Machine-learning estimates, not calculations

The Y_Hf-V_Hf pair in HfO2 (Pca21) was studied in surrogate HSE06, where its energy lowering upon pairing, Y_Hf(-1) + v_Hf(-4) → Y_Hf–v_Hf(-5) equals -0.44 eV.

Within ML-predicted HSE06, Na on C's site next to Nb on C's site in 4H-SiC (P63mc) is found to have a defect-pair binding energy for Na_C(+3) + Nb_C(+1) → Na_C–Nb_C(+4) of 0.09 eV.

A complex of Na on the Si site and an O atom at an interstitial site in α-quartz SiO2 (P3221) was studied in ML-HSE06, where its binding energy for Na_Si(+1) + O_i(0) → Na_Si–O_i(+1) equals 3.09 eV.

Within ML-estimated HSE06, Sr occupying one Zr site adjacent to Be at an interstitial site in monoclinic ZrO2 is found to have a complex binding energy, Sr_Zr(0) + Be_i(+2) → Sr_Zr–Be_i(+2) of 0.34 eV.

Within ML-HSE06, a complex of a single N atom replacing O and Ag substituting for Ge at nearest-neighbour separation in quartz-type GeO2 is found to have a charge-conserving binding energy for Ag_Ge(-1) + N_O(0) → Ag_Ge–N_O(-1) of 2.14 eV.

Within surrogate HSE06, Nb on La's site next to Zr on La's site in A-La2O3 is found to have an energy lowering upon pairing, Nb_La(+1) + Zr_La(+1) → Nb_La–Zr_La(+2) of 0.2 eV.

A nearest-neighbor pair of Se at an O site and substitutional P on the Al sublattice in alpha-Al2O3 (R-3c) was studied in ML-predicted HSE06, where its binding energy (positive if they attract) (Fermi level at the valence band's top) equals -1.36 eV.

The B_Ga-V_In complex in CuAu-I ordered InGaAs2 (P-4m2) (an ordered alloy) was studied in surrogate HSE06, where its binding energy (positive if they attract) (B_Ga(0) + v_In(0) + h⁺ → B_Ga–v_In(+1)) equals 0.08 eV.

Within surrogate HSE06, Al at a Si site next to Sr on the Si site in β-Si3N4 is found to have a binding energy (positive if they attract) (between neutral defects) of 0.93 eV.

Within ML-predicted HSE06, interstitial H next to a N_i interstitial in cubic BAs (F-43m) is found to have a binding energy (positive if they attract) (H_i(0) + N_i(-1) → H_i–N_i(-1)) of 1.27 eV.

Sc on Ti's site next to interstitial F in anatase TiO2 was studied in ML-predicted HSE06, where its complex binding energy for total charge +1 equals 0.67 eV.

Within ML-predicted HSE06, As substituting for N paired with substitutional As on the N sublattice in wurtzite AlN is found to have a binding energy (positive if they attract) (As_N(0) + As_N(+1) → As_N–As_N(+1)) of 0.76 eV.

Mg replacing a Ga atom paired with an O_i interstitial in zinc-blende GaP was studied in estimated HSE06, where its energy lowering upon pairing, Mg_Ga(-1) + O_i(0) → Mg_Ga–O_i(-1) equals 0.29 eV.

A nearest-neighbor pair of a Sn_In substitution and hafnium substituting for indium in bixbyite In2O3 was studied in estimated HSE06, where its pair binding energy for a Fermi level at the conduction band's bottom equals -0.34 eV.

A complex of aluminum replacing an indium atom and zinc substituting for indium in ZB InP was studied in surrogate HSE06, where its fixed-charge binding energy for Al_In(0) + Zn_In(-1) → Al_In–Zn_In(-1) equals -0.03 eV.

The 1NN complex of substitutional Fe on the Ga site with C substituting for O in β-Ga2O3 was studied in ML-predicted HSE06, where its binding energy (positive if they attract) (Fermi level at mid-gap) equals 0.4 eV.

The 1NN complex of substitutional Be on the Ga site with the Si_N substitutional defect in wurtzite GaN was studied in estimated HSE06, where its binding energy for Be_Ga(-1) + Si_N(0) → Be_Ga–Si_N(-1) equals 0.77 eV.

The C_Ge-Zr_Ge pair in germanium was studied in estimated HSE06, where its neutral complex dissociation energy equals 0.63 eV.

Interstitial nickel beside a beryllium interstitial in zinc-blende CdTe (F-43m) was studied in ML-predicted HSE06, where its binding energy of the complex formed via Be_i(0) + Ni_i(0) → Be_i–Ni_i(0) equals 0.33 eV.

The Mo_W-Sc_W pair in 2H-WS2 was studied in ML-estimated HSE06, where its neutral complex dissociation energy equals -0.11 eV.

Within ML-predicted HSE06, the Te_As-Co_i pair in zinc-blende GaAs (F-43m) is found to have a binding energy (positive if they attract) (between neutral defects) of -0.22 eV.

A nearest-neighbor pair of a Cl atom occupying a Te site and substitutional Al on the Zn sublattice in ZnTe (F-43m) was studied in ML-estimated HSE06, where its binding energy (positive if they attract) (Al_Zn(+1) + Cl_Te(+1) → Al_Zn–Cl_Te(+2)) equals -0.15 eV.

Within surrogate HSE06, a complex of Br on the Sb site and a Si atom occupying a Sb site in zinc-blende GaSb (F-43m) is found to have a binding energy (positive if they attract) (Br_Sb(+1) + Si_Sb(-1) → Br_Sb–Si_Sb(0)) of 0.27 eV.

The 1NN complex of substitutional S on the Si site with F at an interstitial site in silicon was studied in surrogate HSE06, where its binding energy (positive if they attract) (Fermi level at mid-gap) equals 1.53 eV.